Surrogate-model predictions

crystal	method	remark	result
TiN(001) on a B-ended CuAl2-structured W2B(001) substrate	ML-r2SCAN+rVV10	this method has passed no lab check, and failed one on pairs that react	ideal work of separation (W_sep) 2.18 J/m^2
cubic Co2MnSi(110)/hexagonal Ho(10-10) junction	ML-r2SCAN+rVV10	-	separation work 3.36 J/m^2
face-centered cubic Au(100)/monoclinic Li3TaO4(001) junction	ML-r2SCAN+rVV10	this method failed a lab check: work of separation	separation work 0.8 J/m^2
hexagonal LaCu2(0001)/cubic K2Se(110) junction	ML-r2SCAN+rVV10	this method failed a lab check: work of separation	separation work 0.82 J/m^2